Surrogate-model predictions for materials that may not exist (not calculations).

[ML-r2SCAN] Pb3LaNb3O12 (R3): static dielectric constant = 112
[ML-r2SCAN] Nb7Ru6B8 (P6/m): shear modulus = 169 GPa